MgMnZn8Te10 in P3m1 by ML-r2SCAN+rVV10 → bulk modulus K 49 GPa
a-HfO2 with a crystalline Ti3Hf metal gate by ML-r²SCAN (remark: a learned potential made the glass) → unrelaxed work of adhesion 4.4 J/m²